Rough figures, taken from calculations and perturbed at random

alpha-Al2O3 [R-3c], C on Al's site next to Ge on Al's site by approximate HSE06 -> E(+1/0) − E_VBM 4.66 eV
monoclinic HfO2 [P21/c], 1NN complex of the C-on-O substitution with Ti at a site normally held by Hf by approximate HSE06 -> thermodynamic +4/+2 level above the valence band 2.12 eV